Machine-learning estimates, not calculations

{"formula": "zinc-blende GaP", "case": "I on P's site next to Mg on Ga's site", "xc": "estimated HSE06", "reaction energy gain for I_P(0) + Mg_Ga(-1) → I_P–Mg_Ga(-1) [eV]": 0.47}
{"formula": "zinc-blende InP", "case": "La on In's site next to a vacancy of In", "xc": "surrogate HSE06", "binding energy, neutral complex from neutral partners [eV]": 0.54}
{"formula": "C", "sg": "Fd-3m", "case": "Ag atom occupying a C site paired with a Mg_C substitution", "xc": "ML-estimated HSE06", "charge-conserving binding energy for Ag_C(-1) + Mg_C(-1) → Ag_C–Mg_C(-2) [eV]": 5.94}
{"formula": "α-quartz SiO2", "case": "K_i defect paired with a single Cr interstitial at nearest-neighbour distance", "xc": "ML-estimated HSE06", "binding energy when E_F lies at the conduction band's bottom [eV]": 0.53}
{"formula": "monoclinic ZrO2", "case": "N substituting for O in the first coordination shell of Be on the Zr sublattice", "xc": "ML-predicted HSE06", "binding energy (positive if they attract) (Be_Zr(-2) + N_O(-1) → Be_Zr–N_O(-3)) [eV]": -0.49}
{"formula": "rhombohedral LaAlO3", "sg": "R-3c", "case": "zinc atom occupying a lanthanum site next to a missing aluminum atom", "xc": "ML-estimated HSE06", "complex binding energy with E_F at mid-gap [eV]": -0.09}
{"formula": "hexagonal La2O3", "case": "complex of C at an O site and Sb replacing a La atom", "xc": "ML-predicted HSE06", "binding energy (attraction positive) for C_O(-2) + Sb_La(-2) → C_O–Sb_La(-4) [eV]": 0.4}
{"formula": "zinc-blende AlAs", "case": "substitutional S on the As sublattice paired with Si in place of one As atom", "xc": "estimated HSE06", "complex binding energy for total charge 0 [eV]": 0.38}
{"formula": "silicon-I", "case": "vanadium in an interstitial position paired with copper in an interstitial position", "xc": "ML-predicted HSE", "pairing energy (Fermi level at the valence band maximum, positive if bound) [eV]": -0.34}
{"formula": "wurtzite BeO", "case": "P_O substitution next to an extra, interstitial Ni atom", "xc": "surrogate HSE06", "binding energy of the pair in charge state +1 [eV]": 2.61}
{"formula": "fluorite CeO2", "case": "Ce vacancy with the Ce monovacancy as its nearest neighbour", "xc": "ML-estimated HSE06", "binding energy of the pair in charge state 0 [eV]": 1.33}
{"formula": "CuAu-I ordered InGaAs2", "sg": "P-4m2", "case": "nearest-neighbour configuration of Sc at a site normally held by Ga and Al at a site normally held by In, an ordered alloy", "xc": "surrogate HSE06", "binding energy of the neutral pair [eV]": 0.02}
{"formula": "wurtzite AlN", "case": "Li_Al-Be_i pair", "xc": "ML-HSE06", "binding energy (positive if they attract) (Li_Al(-2) + Be_i(+2) → Li_Al–Be_i(0)) [eV]": 3.87}
{"formula": "wurtzite GaN", "sg": "P63mc", "case": "vacant Ga site immediately neighbouring interstitial N", "xc": "surrogate HSE06", "neutral binding energy [eV]": 4.8}
{"formula": "cubic BAs", "sg": "F-43m", "case": "first-neighbour pair formed by one Si atom in place of a host As atom and the S-on-As substitution", "xc": "ML-estimated HSE06", "Fermi-level-dependent binding energy at the valence band's top [eV]": 0.47}
{"formula": "Hf0.5Zr0.5O2 in hafnia's polar orthorhombic form, with Hf and Zr in alternate (001) planes", "case": "nearest-neighbor pair of a Li atom at an interstitial site and P on the Hf site", "xc": "estimated HSE06", "binding energy of the pair in charge state -2 [eV]": 1.49}
{"formula": "cuprite (copper(I) oxide)", "case": "complex of an interstitial hydrogen atom and an interstitial vanadium atom", "xc": "ML-estimated HSE06", "complex binding energy (H_i[0] + vanadium_i[2+] → (H_i-vanadium_i)[2+], positive if bound) [eV]": 0.5}
{"formula": "alpha-SnO", "sg": "P4/nmm", "case": "nearest-neighbor pair of Cu replacing a Sn atom and an Ag_Sn substitution", "xc": "ML-estimated HSE06", "energy released by the reaction Ag_Sn(0) + Cu_Sn(+1) → Ag_Sn–Cu_Sn(+1) [eV]": 0.49}
{"formula": "zinc-blende GaAs", "case": "single Ni interstitial immediately neighbouring substitutional S on the As site", "xc": "ML-HSE06", "binding energy (positive if they attract) (Fermi level at mid-gap) [eV]": 0.09}
{"formula": "bixbyite In2O3", "case": "Ga on the In site paired with interstitial Ni", "xc": "ML-HSE06", "binding energy (positive if they attract) (between neutral defects) [eV]": 0.36}
{"formula": "3C-SiC", "case": "Bi_Si-Cl_C complex", "xc": "surrogate HSE06", "binding energy in the neutral charge state [eV]": 0.63}
{"formula": "alpha-Al2O3", "case": "Be on Al's site next to F on O's site", "xc": "ML-estimated HSE06", "binding energy of the complex formed via Be_Al(+1) + F_O(+1) → Be_Al–F_O(+2) [eV]": 0.06}
{"formula": "HfO2", "sg": "Pca21", "case": "nearest-neighbor pair of an extra, interstitial Cr atom and Lu at a Hf site", "xc": "ML-predicted HSE06", "binding energy associated with Lu_Hf(-1) + Cr_i(+4) → Lu_Hf–Cr_i(+3) [eV]": 0.97}
{"formula": "fluorite CaF2", "case": "first-neighbour pair formed by substitutional Ni on the Ca site and the Re_Ca substitutional defect", "xc": "ML-estimated HSE06", "binding energy for Ni_Ca(-2) + Re_Ca(-2) → Ni_Ca–Re_Ca(-4) [eV]": 0.05}